In place of calculations or measurements, all entries below give a machine-learned model's estimate of what the named method would yield. Some random noise has been added.

The ML-estimated HSE result for the E_bind for neutral defects (energy cost of separating the pair) of the H-Cl pair (Hᵢ–Clᵢ) in zircon-type hafnium silicate is 5.1 eV.
Using ML-estimated HSE, we find that the association energy for neutral pair from neutral constituents (positive = bound) for the complex formed by a vanadium-on-B substitution and a Cd-on-B substitution in h-boron nitride (P63/mmc) is 5.0 eV.
The ML-estimated HSE data give the E_b (positive means attraction) for neutral pair from neutral constituents for Bi on O's site next to Fe on In's site in bixbyite In2O3 (Ia-3) as 1.80 eV.
[ML-estimated HSE] The binding energy (> 0 is attractive) for neutral pair from neutral constituents for the Bi-Cl pair (Bi_O–Cl_O) in MgO (Fm-3m) is 4.2 eV.
The ML-estimated HSE number for the binding energy E$_b$ (neutral defects, positive means attraction) of the complex formed by a Ti-for-Mo substitution and a Mo vacancy defect in 2H-moly disulfide is 0.3 eV.
The ML-estimated HSE result for the binding energy E<sub>b</sub> for neutral pair from neutral constituents (> 0 is attractive) of Sb on O's site next to interstitial Mo in rutile SnO2 (P42/mnm) is about 0.14 eV.
According to ML-estimated HSE, the binding energy for the nearest-neighbour pair of an extra O atom on the monolayer and Au at a site normally held by Te in 1L-MoTe2 (remark: all defects neutral) equals 1.1 eV.
The E_b (neutral defects, positive = bound) that ML-estimated HSE assigns to the complex formed by Fe substituting for Si and H substituting for N (Fe_{Si}–H_{N}) in beta-N4Si3 is about 2.48 eV.
The binding energy (positive if they attract) (between neutral defects) obtained with ML-estimated HSE for the (Zr_i + Ca_Si) complex in sinoite (Si2N2O) is 8.0 eV.
